Machine-learning estimates, not calculations

wurtzite GaN (P63mc), C on N's site next to interstitial F
functional: ML-predicted HSE06 hybrid DFT
binding energy (positive if they attract) (Fermi level at the conduction band's bottom): -0.46 eV

alpha-Al2O3 (R-3c, rhombohedral), Ga_Al-Se_O associate
functional: ML-estimated HSE06 hybrid DFT
binding energy (positive if they attract) (Ga_Al(0) + Se_O(+3) → Ga_Al–Se_O(+3)): 0.33 eV